Neural-network predictions (not simulated directly)

Calculations on a dilute Pd solute in Sn [I41/amd] with ML-r2SCAN meta-GGA yield a ΔH_sol (elemental solute reference) of -0.49 eV. With ML-r2SCAN meta-GGA, we obtain for MgGa4Si3Ag6Rh2 [P3m1, trigonal] a mean linear CTE at 300 K of 16.4 ×10⁻⁶ K⁻¹. With ML-r2SCAN meta-GGA, we obtain for a (1 1 1)-oriented surface of Ba2LaTaO6 [P2_1/c, monoclinic] (from the bulk band edges) an ionization potential (IP) of 5.64 eV. Calculations on a (1 0 0)-oriented surface of Al3Fe [Pm-3n, cubic] with ML-r2SCAN+rVV10 yield a surface energy γ of 1.70 J/m^2. Calculations on Bi2O2S(011) on ZnSb(100) with ML-r2SCAN+rVV10 with HSE06 band edges yield a valence band step from ZnSb to Bi2O2S of -1.48 eV. Calculations on a (1 0 -1)-oriented surface of C6H6BClO2 [P2_1/c, monoclinic] with ML-RPBE yield a ΔE_Cl (RPBE) of 0.50 eV. Calculations on Fe7O8(OH)4 [Cm] with ML-r2SCAN+U yield a m_h of 6.4 m_e. Calculations on a dilute Ga solute in Cr [Im-3m] with ML-r2SCAN meta-GGA yield a ΔH_sol (elemental solute reference) of -0.15 eV.